- As3P (space group Pna21), In incorporated on the As sublattice, Δμ at the growth limit of lowest defect ΔHf: ML-r²SCAN with HSE06 band edges (remark: further charges may be stable) formation energy with Fermi level in mid gap 1.13 eV
- ordered Mg0.75Zn0.25O (space group P4/mmm), C incorporated on the O sublattice, Δμ at the growth limit of lowest defect ΔHf: ML-r²SCAN with HSE06 band edges (remark: further charges may be stable) formation energy with Fermi level in mid gap 5.28 eV
- ordered AlSb0.75As0.25 (space group P-43m), Bi incorporated on the Al sublattice, Δμ at the growth limit of lowest defect ΔHf: ML-r²SCAN+rVV10 with HSE06 band edges (remark: further charges may be stable) formation energy with Fermi level in mid gap 1.57 eV
- Cu6As4S9 (space group P1), Cl on S's site, in the growth that favours it most: ML-r²SCAN with HSE06 band edges (remark: further charges may be stable) formation energy with Fermi level in mid gap 0.94 eV
- Sr3P2 (space group C2/m), C on P's site: an ML model of the study of a defect (r²SCAN+rVV10, against HSE06's band edges) (remark: further charges may be stable) defect's formation energy in mid-gap, under the growth that favours it 2.62 eV
- Hg3ZnS4 (space group P-43m), Al on Hg's site, in the growth that favours it most: ML-r²SCAN+rVV10 with HSE06 band edges (remark: further charges may be stable) formation energy with Fermi level in mid gap -0.49 eV
- ordered Sr0.5Ca0.5P (space group P-62m), O incorporated on the P sublattice, Δμ at the growth limit of lowest defect ΔHf: ML-r²SCAN+rVV10 with HSE06 band edges (remark: further charges may be stable) formation energy with Fermi level in mid gap 1.85 eV
- Sc2Si2O7 (scandium disilicate) (space group C2/m), missing Si atom, Δμ at the growth limit of lowest defect ΔHf: ML-r²SCAN with HSE06 band edges (remark: further charges may be stable) formation energy with Fermi level in mid gap 6.25 eV
- Sc3InO6 (space group R-3), Ti incorporated on the O sublattice, Δμ at the growth limit of lowest defect ΔHf: ML-r²SCAN with HSE06 band edges (remark: further charges may be stable) formation energy with Fermi level in mid gap 4.84 eV
- LaGaO3 (space group R-3c), interstitial H, in the growth that favours it most: ML-r²SCAN with HSE06 band edges (remark: further charges may be stable) formation energy with Fermi level in mid gap 1.53 eV
- SrSnSe2 (space group Fd-3m), Sb on Se's site: an ML model of the study of a defect (r²SCAN+rVV10, against HSE06's band edges, with one trapped carrier's self-interaction removed) (remark: further charges may be stable) defect's formation energy in mid-gap, under the growth that favours it 1.00 eV
- CsTbZnSe3 (space group Cmcm), Al on Zn's site, in the growth that favours it most: ML-r²SCAN+rVV10 with HSE06 band edges (remark: further charges may be stable) formation energy with Fermi level in mid gap -0.07 eV
- AcI3 (actinium iodide) (space group P63/m), native Ac interstitial, Δμ at the growth limit of lowest defect ΔHf: ML-r²SCAN+rVV10 with HSE06 band edges (remark: further charges may be stable) formation energy with Fermi level in mid gap -1.27 eV
- Li2SiS3 (space group Cmc21), native Si interstitial, Δμ at the growth limit of lowest defect ΔHf: ML-r²SCAN with HSE06 band edges (remark: further charges may be stable) formation energy with Fermi level in mid gap 3.15 eV
- Sr2CrN3 (space group P-1), Si incorporated on the N sublattice, Δμ at the growth limit of lowest defect ΔHf: ML-r²SCAN with HSE06 band edges (remark: further charges may be stable) formation energy with Fermi level in mid gap 3.25 eV
- Ba3BeNb2Al2O12 (space group P-1), Al antisite on the Ba site, Δμ at the growth limit of lowest defect ΔHf: ML-r²SCAN with HSE06 band edges (remark: further charges may be stable) formation energy with Fermi level in mid gap 1.30 eV